Output of a DFT surrogate (not calculations).

Formula & Method & Remark & Result \\
\hline
Zn0.5Cd0.5S/In0.5Ga0.5As on In0.0625Al0.9375As(001) & ML-HSE06+SOC & this method failed a lab check & VBO (Zn0.5Cd0.5S − In0.5Ga0.5As) -1.56 eV \\
In0.8125Ga0.1875As/Si0.875Ge0.125, pseudomorphic on InP(110) & ML-HSE06+SOC & this method failed a lab check & VBO (In0.8125Ga0.1875As − Si0.875Ge0.125) 0.02 eV \\